Machine-learning estimates, not calculations

Crystal, Theory, Work of separation [J/m²]
Co2Al9 (101) deposited on WB2 (0001), estimated r2SCAN+rVV10, 4.74